formula & theory & remark & density [g/cc] \\
\hline
non-crystalline Zr78Co14Ni8 & ML-DFT-r2SCAN & a learned potential made the glass & 6.90 \\
glassy Hf0.75Si0.15Zr0.1O0.959N0.694 & ML-r2SCAN+rVV10 & a learned potential made the glass & 8.62 \\
non-crystalline Ga69Ge31 & ML-r2SCAN+rVV10 & a learned potential made the glass & 5.59 \\
non-crystalline Zr55Co41Nb4 & ML-DFT-r2SCAN & a learned potential made the glass & 7.43 \\
amorphous Zr73Mo20Si7 oxide & ML-r2SCAN+rVV10 & a learned potential made the glass & 5.28 \\
glassy 55Ta2O5·45GeO2 & ML-r2SCAN+rVV10 & a learned potential made the glass & 6.52 \\
glassy Mg5Si5Te68S22 & ML-r2SCAN+rVV10 & a learned potential made the glass & 4.86 \\
glassy 25.8Ta2O5·41.5ZrO2·32.7TeO2 & ML-r2SCAN+rVV10 & a learned potential made the glass & 6.37 \\
glassy Ge28Sb7Te20Se45 & ML-r2SCAN+rVV10 & a learned potential made the glass & 4.76 \\
non-crystalline Zr77Fe12B11 & ML-DFT-r2SCAN & a learned potential made the glass & 6.52 \\
amorphous Si43In15S29Te13 & ML-r2SCAN+rVV10 & a learned potential made the glass & 3.57 \\
glassy 77La2O3·23BaO & ML-r2SCAN+rVV10 & a learned potential made the glass & 6.02 \\
glassy 43.3In2O3·50.7ZnO·6Ga2O3 & ML-r2SCAN+rVV10 & a learned potential made the glass & 6.42 \\
glassy 36.6B2O3·26Al2O3·37.4SrO & ML-r2SCAN+rVV10 & a learned potential made the glass & 3.02 \\
glassy Zr42Mo40N18 & ML-DFT-r2SCAN & a learned potential made the glass & 7.75 \\
glassy Bi2O3 & ML-r2SCAN+rVV10 & a learned potential made the glass & 8.33 \\